These calculated values have been blurred a little, so none is exact

crystal; space group; system; functional; remark; result
wurtzite AlN; -; C-Zn pair (C_N–Zn_Al); approximate HSE06; -; binding energy (positive if they attract) (C_N(0) + Zn_Al(0) → C_N–Zn_Al(0)) 0.66 eV
monoclinic HfO2; -; Ti-Y pair (Ti_Hf–Y_Hf); approximate HSE06; -; binding energy (positive if they attract) (Ti_Hf(0) + Y_Hf(0) → Ti_Hf–Y_Hf(0)) 0.42 eV
4H-SiC; -; B-Cl pair (B_C–Cl_C); approximate HSE06; -; binding energy (positive if they attract) (B_C(-1) + Cl_C(+3) → B_C–Cl_C(+2)) 2.15 eV
wurtzite GaN; -; N-N pair (N_i–N_i); approximate HSE06; -; binding energy (positive if they attract) (Fermi level at the conduction band's bottom) 0.4 eV
h-BN; P63/mmc; N on B's site next to N on B's site; approximate HSE06; N_B(+2) may not be converged; binding energy (positive if they attract) (Fermi level at the valence band's top) -1.14 eV
monoclinic Ga2O3; -; Li-vacancy pair (Li_Ga–Va_O); approximate HSE06; -; binding energy (positive if they attract) (Li_Ga(-1) + v_O(+2) → Li_Ga–v_O(+1)) 1.97 eV
zinc-blende SiGe; -; P-vacancy pair (P_Ge–Va_Ge), an ordered alloy; approximate HSE06; "P_Ge–v_Ge(0) can rearrange into a lower defect; P_Ge–v_Ge can rearrange into a lower defect; v_Ge(-1) can rearrange into a lower defect"; binding energy (positive if they attract) (P_Ge(+1) + v_Ge(-1) → P_Ge–v_Ge(0)) 0.11 eV
alpha-Al2O3; R-3c; C-C pair (C_Al–C_Al); approximate HSE06; -; binding energy (positive if they attract) (Fermi level at the valence band's top) -0.43 eV
diamond cubic Si; Fd-3m; Al-Te pair (Al_Si–Te_Si); approximate HSE06; -; binding energy (positive if they attract) (Al_Si(-1) + Te_Si(+1) → Al_Si–Te_Si(0)) 0.92 eV
Ge-I; -; B-Sn pair (B_Ge–Sn_Ge); approximate HSE06; -; binding energy (positive if they attract) (Fermi level at the conduction band's bottom) 0.63 eV
monoclinic ZrO2; P2_1/c; Ta-O pair (Ta_Zr–O_i); approximate HSE06; -; binding energy (positive if they attract) (Ta_Zr(+1) + O_i(-2) → Ta_Zr–O_i(-1)) -0.39 eV
HfZrO4; Pc; Mg-W pair (Mg_Hf–W_Hf), an ordered alloy; approximate HSE06; "some electrons of Mg_Hf–W_Hf(-6) may be the host's own; Mg_Hf–W_Hf(-6) may not be converged; some electrons of W_Hf(-6) may be the host's own; W_Hf(-6) may not be converged; the host may rearrange around W_Hf(-6)"; binding energy (positive if they attract) (Fermi level at the conduction band's bottom) -1 eV
rutile SnO2; P4_2/mnm; Al-Al pair (Al_Sn–Al_Sn); approximate HSE06; -; binding energy (positive if they attract) (Al_Sn(0) + Al_Sn(+1) → Al_Sn–Al_Sn(+1)) 0.23 eV
hexagonal La2O3; -; Hf-vacancy pair (Hf_La–Va_O); approximate HSE06; -; binding energy (positive if they attract) (Hf_La(-1) + v_O(-2) → Hf_La–v_O(-3)) 0.94 eV
sphalerite ZnSe; -; Cl-vacancy pair (Cl_Se–Va_Se); approximate HSE06; the host may rearrange around Cl_Se–v_Se(+1); binding energy (positive if they attract) (Cl_Se(+1) + v_Se(0) → Cl_Se–v_Se(+1)) 0.66 eV
rhombohedral LaAlO3; R-3c; Mg-vacancy pair (Mg_Al–Va_Al); approximate HSE06; -; binding energy (positive if they attract) (Fermi level at the conduction band's bottom) -0.74 eV
cubic diamond (C); -; Si–vacancy pair (Si_C–Va_C); approximate HSE06; -; binding energy (positive if they attract) (Fermi level at mid-gap) 6.06 eV
wurtzite ZnO; P63mc; Cu on Zn's site next to F on O's site; approximate HSE06; -; binding energy (positive if they attract) (Fermi level at the conduction band's bottom) 0.86 eV
HfSiO4; I41/amd; Al on Si's site next to Ti on Hf's site; approximate HSE06; -; binding energy (positive if they attract) (Al_Si(+1) + Ti_Hf(+1) → Al_Si–Ti_Hf(+2)) 0.6 eV